# ML estimates for materials that may not exist

ML-r2SCAN meta-GGA run on orthorhombic Nd2Co5B2 in Cmcm, No. 63 finished: modulus of rigidity = 64 GPa